Estimates only: a machine-learned model predicted what each named method would give, and no value below is a calculation or measurement. Some random noise has been added.

The surrogate r2SCAN relaxed separation energy per unit area for Tl(0001) on sinoite-type Si2N2O(110) with S at a coverage of 0.20 ML between them (remark: not checked against measurements) is 0.6 J/m².
Within surrogate HSE06, the total association energy (energy released when the vacancy and all dopants come together, all species neutral) for a cluster of one As and three Zn substituted next to a vacancy in germanium comes to about 4.59 eV.
The surrogate HSE06 value of the defect binding energy (pair and separate parts all uncharged, positive means bound) for a complex of Sn occupying one B site and one Al atom in an interstitial position at nearest-neighbour separation in BN (P63/mmc) is about 5.0 eV.
Within the surrogate HSE06 approximation, the defect-pair binding energy for zinc-blende GaAs with the B_i defect sitting right next to the Hf_i defect (remark: all defects neutral) takes the value about 2.3 eV.
At the surrogate HSE06 level, the pair stabilization energy (energy saved by combining two neutral defects into a neutral complex) for a vacancy left by a missing W atom with Cd on the W sublattice as its nearest neighbour in bulk 2H-WSe2 is 0.3 eV.
The short answer is that the surrogate HSE06 defect binding energy (pair and separate parts all uncharged, positive means bound) for Al2O3 (R-3c) with Au on the Al sublattice sitting right next to the Ti_Al substitutional defect is 5.6 eV.
For an interface holding N impurities at 3.4e14 cm⁻² between Os(0001) and fluorite-type CaF2(111) (remark: not checked against measurements), the relaxed work of separation expected from surrogate r2SCAN is 0.4 J/m2.
At the surrogate r2SCAN level, the segregation energy (minimum dopant energy over interface sites minus its energy within the semiconductor) for P on a host lattice site at the interface between YSi and SiGe(001) (remark: an idealized interface) is -2.2 eV.
Evaluating the neutral binding energy (referenced to the two isolated neutral defects, positive if pairing is favoured) for a pair of adjacent defects in Sc2O3 comprising the Mn interstitial and H at an interstitial site with surrogate HSE06 gives 1.43 eV.
For the In-on-Sr substitution paired with the O vacancy at nearest-neighbour distance in tetragonal SrTiO3, surrogate HSE06 gives the pair binding energy (neutral charge states, negative if unbound) as 0.9 eV.
